- In-Ga-Bi-Pb compound In₇Ga₂₄Bi₃₂Pb (P312): ML-r²SCAN+rVV10 heat of formation -0.01 eV per atom